ML estimates for real and hypothetical materials:

According to ML-r2SCAN+rVV10, monolayer ZrS2 on NbC(100) has an ideal work of separation (unrelaxed) of 1.06 J/m^2.

At the ML-r2SCAN+rVV10 level, Al3 Ga3 In2 S10 (space group P2_1) (temperature: 300) shows an average LTC at 300 K excluding isotope scattering, from r2SCAN Boltzmann transport calculations of 0.88 W/mK.

At the ML-r2SCAN+U level, Bi2 Co1 S6 (space group P321) shows an estimated VBM–CBM gap of 0.00 eV.

At the ML-r2SCAN level, Mo2 Ni12 Pd8 Te1 (space group P4/mmm) shows a plasma frequency ω_p of 2.99 eV.

At the ML-r2SCAN level, F10 Mn2 P2 Ra1 Sr5 (space group Cm) shows an effective mass of electrons of 0.87 m_0.

According to ML-r2SCAN+rVV10, the Bi(01-12)/Sb2Te3 monolayer contact has an ideal work of separation (unrelaxed) of 0.36 J/m^2.

According to ML-r2SCAN+rVV10, cubic MgSe(100) covered by face-centered cubic Au(111) (remark: this method failed a lab check) has a work of separation per unit area of 0.81 J/m^2.

At the ML-r2SCAN+rVV10 level, non-crystalline BiAlHfOx (Bi:Al:Hf = 54:38:8) (remark: a learned potential made the glass) shows a dens. of 7.12 g cm⁻³.

At the ML-r2SCAN level, Al2 Cd3 In2 N8 Zn3 (space group Cmm2) shows an estimated VBM–CBM gap of 0.34 eV.

At the ML-r2SCAN+rVV10 level, the Nb2CS2/Bi2Se3 monolayer contact shows an ideal work of separation (unrelaxed) of 0.27 J/m^2.

According to ML-r2SCAN+rVV10, amorphous Hf28Ge16S49Se7 (remark: a learned potential made the glass) has a modulus of elasticity of 56 GPa.

According to ML-r2SCAN with hybrid band edges, the GaAs–a-Si0.7Ti0.3O2 interface (remark: a learned potential made the glass; this method failed a lab check) has a conduction-band offset ΔE_c (Si0.7Ti0.3O2 relative to GaAs) of 1.94 eV.

According to ML-r2SCAN, the (010) surface of Hg1 Te3 Zn2 (space group Imm2) has an ionization potential of 5.33 eV.

At the ML model of a dielectric-dependent hybrid with spin–orbit coupling level, AgTa0.75Nb0.25O3/AgTaO3 on KTaO3(001) (remark: this method failed a lab check) shows a valence band discontinuity ΔE_v (positive if higher in AgTa0.75Nb0.25O3) of 0.07 eV.

At the ML-r2SCAN level, non-crystalline Ti–Si–O–H (11 at.% Ti, 65 at.% Si, 7 at.% O and 17 at.% H, 2.172 g/cc) (remark: a learned potential made the glass) shows a dielectric constant κ (static) of 15.0.

At the ML-r2SCAN level, non-crystalline Si-Mg-Ti-Y-O-N (cation ratio Si:Mg:Ti:Y = 70:13:9:8, N/(N+O) = 0.05) (remark: a learned potential made the glass) shows a per-atom formation energy of -2.89 eV atom⁻¹.

According to ML-r2SCAN+rVV10, the (100) surface of Cl6 Fr1 Nb1 (space group C2/c) has an ionization potential of 7.29 eV.

According to ML-r2SCAN+rVV10, the O-terminated PdCoO2(0001)–Zn(0001) interface (remark: this method failed a lab check) has an interface separation energy of 2.39 J/m^2.

At the ML-HSE06 level, V_{As} in As2 Cd1 Sn1 (space group I-42d) (remark: further charges may be stable) shows a (1−/0) CTL above the VBM of 0.33 eV.

At the ML-r2SCAN, quasi-harmonic to first order level, B36 C1 Mg3 Si9 (space group R3m) shows a r²SCAN orientation-averaged coefficient of linear thermal expansion at 300 K of 5.2 ppm/°C.

At the ML-r2SCAN level, crystalline ReCa on a-ZrO2 (remark: a learned potential made the glass) shows a work of separation W_sep without relaxation of 3.71 J/m^2.

At the ML-r2SCAN level, the (011) surface of O3 Rb1 Ta1 (space group Pbcm) (from the bulk band edges) shows an ionization potential of 6.14 eV.

According to ML-r2SCAN+rVV10, Mg1 Se3 Sn1 (space group P2/c) (remark: without LO-TO splitting) has a highest Γ-point phonon frequency of 282 1/cm.

According to ML-HSE06, F30 La1 Pr1 Zr6 (space group P-1) (remark: 4f levels left out) has an estimated VBM–CBM gap of 8.13 eV.